Surrogate-model predictions (not calculations)

[ML-r²SCAN] Ni2In3/silicon(100), with interfacial P: interface energy = 0.69 J/m2
[ML-r²SCAN, from the Fermi surface] Zn3Pd13 [Amm2]: average plasma frequency = 4.16 eV
[ML-HSE06] ZnSc6P2Se3 [C2/m]: predicted energy band gap = 0.00 eV
[ML-r²SCAN with HSE06 band edges] Zr3In on diamond(110) (remark: this method failed a lab check): n-SBH = 4.36 eV
[ML-r²SCAN] Pt12Ni3V [P4/mmm]: bulk resistivity at room temperature = 24.2 uOhm cm
[ML-r²SCAN+rVV10] amorphous Si0.65B0.19Zr0.16Ox (remark: a learned potential made the glass): elastic modulus (E) = 57 GPa
[ML-HSE06 with spin–orbit coupling] GaAs0.8125P0.1875/AlAs0.75Sb0.25 on In0.8125Ga0.1875P(001) (remark: this method failed a lab check): hole barrier from GaAs0.8125P0.1875 into AlAs0.75Sb0.25 = 0.28 eV
[ML-r²SCAN+rVV10 with HSE06 band edges] film of osmium(0001) on wurtzite-type beryllium oxide (11−20): n-SBH = 5.44 eV
[ML-r²SCAN] Sn8TiY4 [Pmm2]: enthalpy of formation = -0.59 eV atom⁻¹
[ML-r²SCAN] K7AmO12 [Im-3]: electron band mass = 23.3 mₑ
[ML-G0W0 with spin-orbit coupling] GeZnSe2 [I-42d]: predicted energy band gap = 1.48 eV
[ML-r²SCAN+rVV10 with HSE06 band edges] ScInS2 [P21/m], Si on S's site (remark: further charges may be stable): charge-state transition level (+/0) referenced to the VBM = 0.19 eV
[ML-r²SCAN+rVV10] Mg4Si2O7(LaH2)(OH) [Cm]: K_0 = 102 GPa
[ML-r²SCAN+rVV10 with HSE06 band edges] chalcopyrite-type SnZnSb2, Mn-for-Zn substitution (Mn_Zn), at the allowed chemical potentials that minimize its formation energy (remark: further charges may be stable): E_form (E_F at midgap) = 0.24 eV
[ML-r²SCAN] Rh2Co3CrZnAl2Ti3 [Cmm2]: enthalpy of formation = -0.56 eV atom⁻¹
[ML-r²SCAN with HSE06's shift] amorphous Si49Y38Ti13 oxide (remark: a learned potential made the glass; this method failed a lab check): predicted Tauc-plot optical bandgap = 4.53 eV